ML-r²SCAN+rVV10 predicts that monolayer phosphorene on TaN(110) has a unrelaxed work of separation of 3.22 J/m².
ML-r²SCAN predicts that a (011̄2) slab of B₃N₃H₃F₃ [R3̄c, no. 167] has an ionization potential of 7.28 eV.
an ML model of a learned potential predicts that amorphous Y44Al29Sb21Ti6 oxide has a density of 4.47 g/cm³.
ML-r²SCAN+U+rVV10 and HSE06 predicts that NiSb₂O₃I₂ [P1̄, no. 2] has a static dielectric constant of 13.3.
an ML model of a dielectric-dependent hybrid with spin–orbit coupling gives a K₀.₅Ag₀.₅Ta₀.₇₅Nb₀.₂₅O₃/K₀.₅Ag₀.₅Nb₀.₂₅Sb₀.₇₅O₃ heterostructure on NdScO₃(001) (remark: this method failed a lab check) an electron barrier from the first layer into the second of -0.74 eV.
ML-r²SCAN predicts that RuNi₂V₅Mn₃Zr₈ [C2/m, no. 12] has a shear modulus of 54 GPa.
ML-r²SCAN with HSE06 band edges gives the β-Ga₂O₃(100)–trimolybdenum silicide interface (remark: this method failed a lab check) an electron barrier of 0.36 eV.
ML-HSE06 with spin-orbit coupling where it matters, over all directions gives Ba₄GeSi₃O₁₆H₈ [C2, no. 5] an electron effective mass of 0.48 m_e.
ML-r²SCAN with hybrid band edges gives the interface between a-Zr₀.₉B₀.₁O₁.₄₂N₀.₃₅ and ML tungsten disulfide (remark: a learned potential made the glass; this method failed a lab check) an electron barrier of 1.23 eV.
ML-PBE0 predicts that C₈H₁₀ClN₃O [Pm, no. 6] (remark: without LO-TO splitting) has a highest zone-center phonon of 3371 cm-1.
ML-r²SCAN predicts that the gallium nitride (0001̄)–pentatitanium trisilicide interface has an interface energy of 0.45 J/m².
an ML model of the study of adsorption in HSE06 (starting from r²SCAN+rVV10's structures) gives the (001) surface of PrRh4Th4 [P42/nmc] an adsorption energy of O by HSE06 of -2.34 eV.
ML-r²SCAN gives a (101̄) slab of Cu₂Au₄Zn₃ intermetallic [C2/m, no. 12] a surface energy of 1.05 J/m2.
ML-r²SCAN gives TiCoPdMg intermetallic [F4̄3m, no. 216] a plasma frequency of 3.61 eV.
ML-r²SCAN predicts that a pair of Cr_Pd and Pd_Cr antisite defects in Cr₃PdFe intermetallic [P4̄m2, no. 115] (charge: 0) has an energy to exchange two nearby atoms of 0.30 eV.
ML-r²SCAN predicts that the amorphous SiO₂/HfO₂ interface modified by an oxide layer of 50 at.% Ge and 50 at.% Tl on a cation basis (remark: a learned potential made the glass; this method failed a lab check; the HfO2 is largely crystalline) has a threshold shift of -0.807 V.
ML-HSE predicts that C4H6O6Fe [P21/c] has an electronic permittivity of 2.63.
ML-r²SCAN+rVV10 predicts that C3H9Br3P2 [P21/c] has an electron effective mass of 2.26 m_e.
ML-HSE gives CoPdPt₂ intermetallic [P4/mmm, no. 123] a predicted band gap of 0.00 eV.
ML-HSE06 with spin–orbit coupling predicts that an Al₀.₄₃₇₅Ga₀.₅₆₂₅As₀.₃₇₅P₀.₆₂₅/Sn₀.₁₂₅Ge₀.₈₇₅ heterostructure on GaAs(001) (remark: this method failed a lab check) has an electron barrier from the first layer into the second of -0.12 eV.
ML-r²SCAN gives Ag₂BaSiO₄ [I222, no. 23] a predicted band gap of 1.03 eV.
ML-r²SCAN+rVV10 predicts that amorphous Zn₂₀Sb₆In₇₄ alloy (remark: a learned potential made the glass) has a formation energy of 0.03 eV/atom.
ML-r²SCAN+U predicts that Gd₂BaS₂O₁₄Te₂ [P1̄, no. 2] has a bulk modulus of 44.9 GPa.
ML-r²SCAN+rVV10 with HSE06 band edges predicts that a vanadium-on-Mg substitution in magnesium beryllium telluride Mg₂Be₃Te₅ [P2₁, no. 4] (at the allowed chemical potentials that minimize its formation energy) (remark: further charges may be stable) has a formation energy with Fermi level in mid gap of 1.09 eV.